| Formula | Symmetry | Case | Theory | Remark | Result |
|---|---|---|---|---|---|
| melt-quenched amorphous tin-germanium-tellurium (8 at.% Sn, 8 at.% Ge and 84 at.% Te) | - | - | ML-r2SCAN with HSE06's shift | a learned potential made the glass; this method failed a lab check | predicted Tauc band gap 0.4 eV |
| lutetium arsenate | No. 152 | (10-13) slab, from the bulk band edges | ML-r²SCAN | - | VBM depth below vacuum 8.2 eV |
| C4H4CdN10 | No. 60 | - | ML-GW (G₀W₀@r2SCAN) | - | predicted band gap Eg 5.9 eV |
| LuMg3N2 | No. 194 | - | ML-HSE06 | - | predicted band gap Eg 0.0 eV |